Ga4 La3 Y1 (Cmmm, #65) / ML-r2SCAN / formation energy per atom -0.63 eV/atom
Cr4 K3 Rb1 S6 Te2 (R3̄m, #166) / ML-r2SCAN / formation energy per atom -1.14 eV/atom
Ga4 La2 Sb4 Sr3 Y3 (P4/mmm, #123) / ML-r2SCAN / formation energy per atom -0.99 eV/atom
CuFeO(AsO4) (C2/c) / ML-r²SCAN+rVV10 / formation energy per atom -1.33 eV/atom